material=La3Si, property=ML-estimated heat of formation, value=-0.56 eV/atom
material=La1.84Pr0.16MnCoO6, property=ML-estimated energy gap, value=1.29 eV
material=FeC2(ClN)2, property=ML-estimated energy gap, value=3.49 eV
material=Ho2Si2S7, property=ML-estimated high-frequency dielectric constant, value=5.8
material=Cu2GeCoTe4, property=ML-estimated highest phonon frequency, value=240 cm⁻¹
material=La3CaLiGeO8, property=ML-estimated Hill shear modulus, value=49.0 GPa
material=Na0.41K0.59AsSe2, property=ML-estimated thermal conductivity κ, value=2.36 W/(m K)
material=Ba2TlMoO3F5, property=ML-estimated heat of formation, value=-3.11 eV/atom
material=Pr2NiPtO6, property=ML-estimated Debye temperature, value=376 K
material=KAlSnS4, property=ML-estimated phononic thermal conductivity, value=1.9 W/(m K)
material=Hf0.95Fe0.05, property=ML-estimated Debye temperature, value=182 K
material=Ca0.74Sr0.26F2, property=ML-estimated thermal conductivity κ, value=6.4 W/(m K)
material=hexagonal Gd0.9Eu0.1H3O3 (space group No. 176), property=ML-estimated highest phonon frequency, value=4300 cm⁻¹
material=RbHgAsSe3, property=ML-estimated energy gap, value=2.18 eV
material=Rb8ZrO6, property=ML-estimated thermal conductivity κ, value=1.62 W/(m K)
material=Mn5P0.18Si2.82, property=ML-estimated average volume per atom, value=12.39 Å³ per atom